Approximate values from a learned model for possibly hypothetical materials (not first-principles results):

Within ML-r2SCAN with HSE06 band edges, a Zr_i center in Zr3SiTe8 (I-42m) (remark: further charges may be stable) is found to have a (1+/0) thermodynamic transition level above the valence band edge of 0.7 eV.